Q: What does ML-r2SCAN give for RuO2 on ZnTe(110)?
A: The interfacial energy is -0.49 J/m2.

Q: What does ML-r2SCAN+rVV10 with HSE06 band edges give for I4/mcm SrS2(001) on Fdd2 Sr3As4(110)?
A: The valence band offset of SrS2 with respect to Sr3As4 is -0.45 eV.

Task: estimate the ML-r2SCAN+rVV10 with HSE06 band edges result for lithium replacing strontium (Li_Sr) in tetragonal Sr4SbAsO in I4mm, No. 107 (remark: further charges may be stable).
Answer: ε(0/−1) − E_v 0.06 eV

Task: estimate the ML-r2SCAN+rVV10 with HSE06 band edges result for a CaPdF6(10-11) (R-3)/Ge4As2Te7(0001) (R-3m) stack.
Answer: valence band offset of CaPdF6 with respect to Ge4As2Te7 -3.79 eV